Q: What does ML-r2SCAN+rVV10 with HSE06 band edges give for a Co(0001)/4H-structured SiC(112̄0) stack?
A: The ΦBn is 1.49 eV.

Task: estimate the ML-r²SCAN result for Cs₆Sm₆Cd₄Au₇ (0001) (space group P6̄, #174).
Answer: surface energy per unit area 0.15 J/m²

Q: What does ML-r2SCAN+rVV10 with HSE06 band edges give for the point defect Na(Au) in Cs₃La₂AuS₄ (space group P2₁/m, #11) (in the growth that favours it most) (remark: further charges may be stable)?
A: The defect formation energy E^f for a mid-gap Fermi level is 0.50 eV.

Task: estimate the ML-r²SCAN result for MgPd₉Zn₂ (space group P2₁2₁2, #18).
Answer: G 43.0 GPa

Task: estimate the ML-r²SCAN result for Al2Ga9Fe4Rh6Au3 (space group I4mm).
Answer: predicted bandgap 0.00 eV

Q: What does ML-r²SCAN give for Sr₃CuAg (space group C2/m, #12)?
A: The plasma frequency is 2.65 eV.

Task: estimate the ML-r2SCAN+rVV10 result for a-Ge₀.₀₉Si₀.₂Te₀.₇₁ (remark: a learned potential made the glass).
Answer: gravimetric density 4.78 g/cm3

Task: estimate the ML-r2SCAN+rVV10 with HSE06 band edges result for a NbIr(101) (P4/mmm) contact on ZrO₂(111) (Fm3̄m) (remark: this method failed a lab check).
Answer: ΦBn 1.21 eV

Task: estimate the ML-r²SCAN result for SrMn₂Hf₂O₇ (space group I4/mmm, #139) (remark: without LO-TO splitting).
Answer: highest optical phonon frequency at Γ 729 cm^-1

Q: What does ML-HSE06 + spin-orbit coupling give for the interface of Al₀.₁₈₇₅Ga₀.₈₁₂₅As₀.₇₅P₀.₂₅ with Ga₀.₈₇₅In₀.₁₂₅Sb (substrate: GaSb(001)) (remark: this method failed a lab check)?
A: The conduction-band edge of In₀.₁₂₅Ga₀.₈₇₅Sb above that of Al₀.₁₈₇₅Ga₀.₈₁₂₅As₀.₇₅P₀.₂₅ is 0.46 eV.

Q: What does ML-r²SCAN give for Si5Zn (space group P-62m)?
A: The bulk modulus B is 89 GPa.

Q: What does ML-r2SCAN+rVV10 with HSE06 band edges give for the point defect V(Se) in Cd₄SeS₃ (space group Pmn2₁, #31) (in the growth that favours it most) (remark: further charges may be stable)?
A: The defect formation energy E^f for a mid-gap Fermi level is 1.26 eV.

Task: estimate the ML-r²SCAN result for the (331) surface of CaLi2Ga (space group Fm-3m).
Answer: surface energy per unit area 0.64 J/m²

Q: What does ML-r²SCAN give for LuRu₂B₂ (101) (space group Fddd, #70)?
A: The workfunction is 4.04 eV.

Task: estimate the ML-r2SCAN+rVV10 with HSE06 band edges result for Pca21 HfO2(210) on C2/c CaAl4O7(110).
Answer: valence-band edge of HfO₂ above that of CaAl₄O₇ 0.00 eV

Q: What does ML-r²SCAN give for Zr₂TiN₄ (space group R3̄m, #166)?
A: The G is 96 GPa.

Q: What does ML-r²SCAN give for Sr4Sb2O (space group Cmcm) (at 300 K)?
A: The lattice contribution to thermal conductivity in the isotopically pure limit is 1.46 W/(m·K).

Q: What does ML-r²SCAN give for Pb₁₅SbSe₁₆ (100) (space group Im3̄m, #229)?
A: The surface energy per unit area is 0.22 J/m².

Q: What does ML-r²SCAN give for La₂Rh₂Cu (space group Immm, #71)?
A: The predicted bandgap is 0.00 eV.

Task: estimate the ML-r2SCAN+rVV10 result for V₃Si₂ (201) (space group P4/mbm, #127).
Answer: surface energy per unit area 2.43 J/m²

Q: What does ML-r²SCAN give for YbMgTiCo₄Au₂ (space group I4/mmm, #139)?
A: The plasma frequency is 3.04 eV.

Q: What does ML-r²SCAN give for Zn3O(TeO4)2 (space group P-4m2)?
A: The E_form is -1.20 eV atom⁻¹.

Q: What does ML-r2SCAN+rVV10 with HSE06 band edges give for the In₂Si₂O₇(110) (C2/m)/AlP(100) (F4̄3m) heterojunction, fit 2?
A: The valence-band edge of In₂Si₂O₇ above that of AlP is -3.18 eV.

Task: estimate the ML-r2SCAN+U and HSE06 result for La2GaCrO6 (space group R-3).
Answer: ε∞ 4.63

Task: estimate the ML-r2SCAN+rVV10 result for CaO(100) (Fm3̄m) grown on TeO(001) (P4/nmm) (remark: this method failed a lab check).
Answer: ideal work of separation 0.37 J/m²

Q: What does ML-HSE06, on the structure from r2SCAN+U give for Na₃CeY₂O₆ (space group C2/m, #12)?
A: The ε∞ is 3.22.

Q: What does ML-r2SCAN+rVV10 with HSE06 band edges give for a PdAs₂(100) (Pa3̄) contact on InF₃(0001) (R3̄c) (remark: this method failed a lab check)?
A: The ΦBn is 1.47 eV.

Task: estimate the ML-r²SCAN result for Ca₂FeB₁₀ (space group Pbam, #55).
Answer: plasma frequency 1.31 eV

Q: What does ML-HSE06 give for the point defect Ni(Al) in GaAlAs₂ (space group Pca2₁, #29) (remark: further charges may be stable)?
A: The transition level ε(0/−1) measured from the VBM is 0.31 eV.

Task: estimate the ML-r2SCAN+rVV10 result for a Re(0001)/W₂B(101) stack (remark: this method failed a lab check).
Answer: ideal work of separation 5.54 J/m²

Q: What does ML-r²SCAN give for W₀.₄₆Fe₀.₂₁B₀.₃₃ metallic glass (remark: a learned potential made the glass)?
A: The formation energy per atom is 0.09 eV atom⁻¹.

Task: estimate the ML-HSE06 + spin-orbit coupling result for the interface of InP with GaSb₀.₀₆₂₅As₀.₉₃₇₅ (substrate: InP(001)) (remark: this method failed a lab check).
Answer: valence-band edge of InP above that of GaAs₀.₉₃₇₅Sb₀.₀₆₂₅ -0.65 eV